Estimated by a model fitted to DFT

Crystal  Theory  Remark  Ideal work of separation (W_sep) [J m-2]
rhombohedral Pt3Te4(0001)/A15 Nb3Au(100) junction  estimated r2SCAN+rVV10  -  2.23
hcp Er(0001)/rhombohedral GeSb2Te4(0001) junction  estimated r2SCAN+rVV10  this method failed a lab check: work of separation  1.97
Pnnm PtGe2(010) on Pm-3n V3Si(100)  estimated r2SCAN+rVV10  -  3.34
tetragonal PtS(101)/orthorhombic CdP2(010) junction  estimated r2SCAN+rVV10  -  0.71